# Properties predicted by machine learning for known or invented materials (not first-principles results)

compound; method; n-type barrier height [eV]
film of TiN(001) on ZrO2(100) (polar orthorhombic hafnia structure); ML-r2SCAN+rVV10 with HSE06 band edges; 1.19